Estimates for ideal, clean interfaces

ML-predicted r2SCAN+rVV10 gives an YSi(010)/cubic C(111) junction (remark: this method failed a lab check: work of separation) a work per unit area to separate the interface into two free surfaces of 3.56 J m-2.

ML-predicted r2SCAN+rVV10 predicts that P-6m2 InSe(0001) on P63mc CdS(10-10) has a work per unit area to separate the interface into two free surfaces of 0.31 J m-2.

ML-predicted r2SCAN+rVV10 gives a MnSb(10-11)/Nb2B3(010) junction a work per unit area to separate the interface into two free surfaces of 3.1 J m-2.

ML-predicted r2SCAN+rVV10 gives a Nb5N6(0001)/YbIn(110) junction a work per unit area to separate the interface into two free surfaces of 2.08 J m-2.

ML-predicted r2SCAN+rVV10 predicts that a MgGeO3(11-1)/rhombohedral CuAlO2(01-12) junction has a work per unit area to separate the interface into two free surfaces of 0.87 J m-2.

ML-predicted r2SCAN+rVV10 predicts that Be(0001) on ε-TaN-structured TaN(11−20) (remark: this method has passed no lab check, and failed one on pairs that react) has a reversible work per unit area to separate the interface into two free surfaces of 1.95 J m-2.

ML-predicted r2SCAN+rVV10 gives a Pa(110)/KNdS2(10-14) junction (remark: this method failed a lab check: work of separation) a work per unit area to separate the interface into two free surfaces of 1.68 J m-2.

ML-predicted r2SCAN+rVV10 predicts that a TbAs(100)/Na3OCl(100) junction (remark: this method failed a lab check: work of separation) has a work per unit area to separate the interface into two free surfaces of 1.15 J m-2.

ML-predicted r2SCAN+rVV10 gives a ZrSi(010)/Zr5Al3C(10-10) junction a work per unit area to separate the interface into two free surfaces of 3.21 J m-2.

ML-predicted r2SCAN+rVV10 gives a rhombohedral Al2O3(01-12)/Sr2Ge(100) junction a work per unit area to separate the interface into two free surfaces of 1.01 J m-2.

ML-predicted r2SCAN+rVV10 gives a Ta2C(10-10)/c-BN(111)B junction (remark: this method failed a lab check: work of separation) a work per unit area to separate the interface into two free surfaces of 4.15 J m-2.

ML-predicted r2SCAN+rVV10 gives a Co2FeAl(110)/Sb2Se3(100) junction (remark: this method failed a lab check: work of separation) a work per unit area to separate the interface into two free surfaces of 2.03 J m-2.